These calculated values have been blurred a little, so none is exact.

Result for S for Ge in plane 5 (site 8, with 1 Ge and 3 Si as neighbours) at a contact of amorphous Ti0.50(Si,Ge)0.50 on Si0.5Ge0.5, wide sample 3, approximate HSE06 + SOC level, bulk-to-site segregation energy: -0.57 eV.
Going by approximate r2SCAN (VASP, relaxed), the bulk-to-site segregation energy for Sb for Si in plane 4 (site 1, with 1 Ge and 3 Si as neighbours) at a contact of amorphous Ti0.50(Si,Ge)0.50 on Si0.5Ge0.5, sample 21 should be -0.2 eV.
In this work, the bulk-to-site segregation energy for sulfur incorporated in the film on the Si site surrounded by 3 Ti and 3 Si atoms (site 2) in wide sample 1 of silicon contacted with amorphous Ti₀.₅₀Si₀.₅₀ at the approximate r2SCAN (VASP, unrelaxed) level is about -1.7 eV.
Q: What is the approximate r2SCAN (VASP, relaxed) bulk-to-site segregation energy for the S-for-Ge substitution at plane 1, site 3 (1 Ge + 3 Si coordination) in a-Ti₀.₅₀(Si,Ge)0.50-on-Si₀.₅Ge₀.₅ contact sample 15? A: about -1.6 eV.
